Rough figures, taken from calculations and perturbed at random.

Q: What is the approximate r²SCAN E_seg (relative to bulk AlAs) for Cd in place of Al or Ga at the interface of AlAs on GaAs(001) (0.78×10¹⁴ per cm²)? A: -0.2 eV.
Estimated E_seg (relative to bulk GaN) for a substitutional Sc impurity (Al or Ga site) at the AlN/GaN(0001) interface (2.85 x 10^14 cm^-2) (approximate r²SCAN): about -0.03 eV.
In this work, the E_seg (relative to bulk GaAs) for antimony substituted for arsenic at the interface of AlAs grown on GaAs(001) (1.56 x 10^14 cm^-2) at the approximate HSE06 level is 0.0 eV.
With the approximate HSE06 functional, the E_seg (relative to bulk In₀.₅Ga₀.₅As) for a substitutional N impurity (As or P site) at the In₀.₅Ga₀.₅As/InP(001) interface (1.43 x 10^14 cm^-2) works out to about -0.1 eV.
Result for a substitutional Zn impurity (Ga or In site) at the In₀.₂₅Ga₀.₇₅N/GaN(0001) interface (2.85 x 10^14 cm^-2), approximate HSE06 level, E_seg (relative to bulk GaN): about -0.1 eV.
Applied to In in place of Al or Ga at the interface of Al0.25Ga0.75N on GaN(0001) (2.85×10¹⁴ per cm²), approximate HSE06 gives the E_seg (relative to bulk GaN) as about -0.09 eV.
The E_seg (relative to bulk GaAs) obtained with approximate r²SCAN for Cd in place of Ga or In at the interface of In0.25Ga0.75As on GaAs(001) (0.78×10¹⁴ per cm²) is -0.19 eV.
The approximate r²SCAN result for the E_seg (relative to bulk GaAs) of Sb in place of As at the interface of AlAs on GaAs(001) (1.56×10¹⁴ per cm²) is about -0.01 eV.
For a substitutional Si impurity (Ga or In site) at the In₀.₅Ga₀.₅As/InP(001) interface (1.43 x 10^14 cm^-2) (remark: another sort of site lies lower), we find the approximate r²SCAN E_seg (relative to bulk In₀.₅Ga₀.₅As) to be about 0.06 eV.
For a system consisting of Zn in place of Al, Ga or In at the interface of In0.5Al0.5P on In0.5Ga0.5P(001) (0.78×10¹⁴ per cm²), the approximate r²SCAN E_seg (relative to bulk In₀.₅Al₀.₅P) is -0.16 eV.
The approximate r²SCAN result for the E_seg (relative to bulk AlN) of bismuth substituted for nitrogen at the interface of AlN grown on GaN(0001) (0.71 x 10^14 cm^-2) is about -1.75 eV.
As for the GaP/Si(001) heterojunction with Se replacing an interfacial Si atom (1.69 x 10^14 cm^-2), the ΔE_seg (bulk Si → interface) with approximate HSE06 comes out at -0.20 eV.
Entry for Cu_i at the Si₀.₅Ge₀.₅/Si(001) heterointerface (1.69 x 10^14 cm^-2) (remark: another sort of site lies lower; the alloy is an ordered stand-in): approximate r²SCAN E_seg (relative to bulk Si₀.₅Ge₀.₅) = -0.22 eV.
Question: For Tl replacing Ge or Si at the interface between Si₀.₅Ge₀.₅ and the Si(110) substrate (1.19 x 10^14 cm^-2) (remark: the alloy is an ordered stand-in), what is the ΔE_seg (bulk Si → interface) in approximate HSE06? Answer: -0.26 eV.
